ordered LaMg0.5Zn0.5Pd2 (space group R-3m) / ML-r2SCAN meta-GGA / spectral position of the reflectivity minimum: 472 nm